ordered Ge2Se1.5S1.5 (Pmc2_1, no. 26)
functional: ML-DFT (r2SCAN)
electronic dielectric permittivity ε_el (r2SCAN meta-GGA): 8.8

Cs3Ti2I9 (Cmc2_1, no. 36)
functional: ML-hybrid DFT (HSE06)
high-frequency dielectric constant ε_∞: 4.02